Estimates, from a fitted model

Columns: ML-estimated lattice constant a [Å]; ML-estimated thermal conductivity λ [W/(m K)]
SrMnSi4O10 (P4/ncc) is 8.2, 2.5
NdGaGe2 (I41/amd) is 4.75, 13
NaZn (I41/acd) is 7.3, 42
TlPd2S3 (P-3m1) is 6.23, 2.0
ErOs2P2 (I4/mmm) is 3.92, 18
TiTeS (P-3m1) is 3.58, 4.4
DyNbCu11 (I4/mmm) is 7.5, 33
SrFAg0.44Rh1.56S3 (P4/nmm) is 7.4, 1.2
Nb3CoSe6 (P6322) is 6.00, 2.4
RbGa6O11 (P6322) is 7.1, 4.9
NdCu4P3 (P4/nmm) is 4.86, 20
CuZnPO4 (I-4) is 7.2, 2.2
NaTl3Se2 (I4132) is 9.2, 0.45
MgSn2CdO6 (R-3) is 5.31, 7.1
Gd0.71Y0.29Ni3 (R-3m) is 5.01, 16
Sc3AlNiS7 (P63) is 9.7, 2.0
Li3HoSi2O7 (P63/m) is 8.4, 2.5
Mo0.28W0.72S2 (P63/mmc) is 3.15, 80
Al4CoOMnPd (Pm-3m) is 4.46, 7.8
Rb1.61K0.39NiO2 (I4/mmm) is 4.46, 1.7
NaH0.2F0.8 (Fm-3m) is 5.59, 6.3
ZnCo6As4 (P-6m2) is 6.7, 4.9
Li2MgBr4(H2O)2 (P42/mnm) is 8.0, 0.9
ScCl2 (P63/mmc) is 3.62, 4.5